Estimates, from a fitted model

# ML-estimated bandgap [eV]; ML-estimated melting temperature T_m [K]; ML-estimated thermal conductivity [W/m·K]; ML-estimated highest phonon frequency ω_max [cm^-1]; ML-estimated Debye temperature Θ_D [kelvin]
Tb4Ga0.5In0.5SbS9: 2.11 1475 0.79 390 274
MoSe1.77Te0.23: 1.43 1475 15 360 252
KSmGe0.99Ga0.01Se4: 2.20 1168 0.9 290 180
BiCdIO2: 2.57 1131 1.0 490 183
triclinic ClRe3Te4 (P-1): 0.92 1144 1.3 300 153
CdGeC3N3: 4.64 637 3.2 2200 211
CaSiAs0.6Sb1.4: 0.90 1154 2.5 420 236
AgGa3K2O6: 3.29 1398 2.4 790 335
FeNaO8Te2: 2.39 1187 3.8 830 429
ordered Hf0.75Ti0.25O2: 3.71 2336 3.2 800 474
BiCsTe3Zn: 0.81 962 0.43 180 130
K3Ga3Ge7S19.92Te0.08: 3.15 1014 1.1 460 250
Sb2Se2.61S0.39: 1.19 824 0.8 260 179
Sr2ScNb0.98Ta0.02O6: 3.87 2684 3.8 830 510
ZnSe0.1S0.9: 3.36 1796 7.9 330 334
Rb2PbBr6: 2.16 733 0.45 190 117
CdIn2Se2Te2: 1.41 1143 1.2 200 172
Ge0.65TePb0.35: 0.50 820 0.8 150 172
ClInSb2Se4: 1.37 861 0.68 240 177
Yb2GaFeO6: 2.76 1982 4.3 680 454
GeO6SnSr2: 3.98 1976 4.3 810 544
K1.25Ba0.07Bi7.25Pb3.43Se15: 0.47 1056 0.64 170 167
Tl2SbSO4H3: 3.01 609 0.71 2200 168
BaHf0.8Ti0.2N2: 1.95 1973 3.1 770 307
HfK2Te3: 1.39 1195 0.8 200 141
Bi2ClInSe4: 1.12 1013 0.55 210 178
monoclinic BiLi3O4 (P2/c): 2.90 1309 2.9 620 415
Cl6Cs3Tl: 3.36 734 0.53 270 115
Ga2GeH2O9Se: 4.70 1010 2.5 1900 435
HfSe0.76S1.24: 1.65 1706 6.1 310 213
Si0.92Sn0.08: 0.89 1365 25 520 523
Ga2Na2S6Si: 3.64 1026 1.4 550 268